crystal	space group	functional	estimated band gap [eV]
AuPtTe	P6$_{3}$/mmc	ML-hybrid DFT (HSE06)	0.00
Br$_{2}$F$_{3}$RbTl$_{4}$	Immm	ML-hybrid DFT (HSE06)	3.37
Ba$_{2}$BiGaO$_{6}$	Fm-3m	ML-hybrid DFT (HSE06)	0.46
Ta9Nb2Cu2Te22Pb3	Pnma	ML-hybrid DFT (HSE06)	0.00
BiMnSe	P3m1	ML-hybrid DFT (HSE06)	0.00
NbTcO6	R-3c	ML-hybrid DFT (HSE06)	2.41
Ba$_{12}$S$_{6}$Se$_{2}$Si$_{7}$	Cc	ML-hybrid DFT (HSE06)	1.82
CoRh$_{2}$S$_{4}$	Fd-3m	ML-hybrid DFT (HSE06)	1.48
AsCaKTe$_{3}$	P2$_{1}$/c	ML-hybrid DFT (HSE06)	1.47
NaAg2VSeS3	Pmn21	ML-hybrid DFT (HSE06)	1.50
Cd2LaTaO6	Pc	ML-hybrid DFT (HSE06)	4.23
NaBa2AcTe4	P2/m	ML-hybrid DFT (HSE06)	2.06